Estimated by a model fitted to DFT

{"compound": "alpha-quartz O2Si", "space_group": "#154", "system": "silicon-site yttrium neighboring silicon-site niobium (Y_{Si}–Nb_{Si})", "method": "surrogate HSE06", "remark": "shallow levels aren't counted", "(2−/1−) charge transition level above the VBM [eV]": 6.82}
{"compound": "theta-Al2O3", "system": "aluminum-site germanium neighboring oxygen-site bromine (Ge_{Al}–Br_{O})", "method": "ML-estimated HSE06", "pairing energy for (Br_{O}–Ge_{Al})²⁺ formed from Br_{O}¹⁺ + Ge_{Al}¹⁺ (positive = bound) [eV]": -0.52}
{"compound": "β-Ga2O3", "space_group": "#12", "system": "vacancy-assisted diffusion of substitutional phosphorus on gallium sites, -1 charge state", "method": "estimated r2SCAN", "migration barrier [eV]": 3.65}
{"compound": "HfSiO4", "space_group": "I41/amd", "system": "C on Hf's site next to P on Hf's site", "method": "surrogate HSE06", "pairing energy for (C_{Hf}–P_{Hf})³⁺ formed from C_{Hf}²⁺ + P_{Hf}¹⁺ (positive = bound) [eV]": 0.44}
{"compound": "3C-SiC", "space_group": "F-43m", "system": "Cl on C's site next to S on Si's site", "method": "surrogate HSE06", "pairing energy for (Cl_{C}–S_{Si})³⁺ formed from Cl_{C}²⁺ + S_{Si}¹⁺ (positive = bound) [eV]": 1.12}
{"compound": "bixbyite In2O3", "space_group": "#206", "system": "indium-site silicon neighboring indium-site molybdenum (Si_{In}–Mo_{In})", "method": "ML-estimated HSE06", "pairing energy for neutral defects (positive = bound) [eV]": -0.07}
{"compound": "hexagonal GaN", "system": "chromium in an interstitial position neighboring gallium-site iron (Cr_{i}–Fe_{Ga})", "method": "ML-predicted HSE06", "remark": "shallow levels aren't counted", "(0/1+) charge transition level above the VBM [eV]": 2.28}
{"compound": "β-N4Si3", "space_group": "#176", "system": "iron diffusing interstitially, +2 charge state", "method": "ML-predicted HSE06", "migration barrier [eV]": 0.38}
{"compound": "sinoite (N2OSi2)", "system": "lithium in an interstitial position neighboring silicon-site phosphorus (Li_{i}–P_{Si})", "method": "ML-predicted HSE06", "pairing energy for Fermi energy at the conduction band edge (positive = bound) [eV]": 0.72}
{"compound": "TeZn", "space_group": "#216", "system": "zinc-site magnesium neighboring tellurium-site fluorine (Mg_{Zn}–F_{Te})", "method": "ML-predicted HSE06", "remark": "shallow levels aren't counted", "(1−/1+) charge transition level above the VBM [eV]": 1.52}
{"compound": "CaF2", "space_group": "#225", "system": "chlorine in an interstitial position neighboring calcium-site sodium (Cl_{i}–Na_{Ca})", "method": "estimated HSE06", "pairing energy for Fermi energy at the conduction band edge (positive = bound) [eV]": -0.06}
{"compound": "tungstenite (S2W)", "space_group": "#194", "system": "sulfur-site silicon neighboring tungsten-site carbon (Si_{S}–C_{W})", "method": "estimated HSE06", "pairing energy for neutral defects (positive = bound) [eV]": 1.51}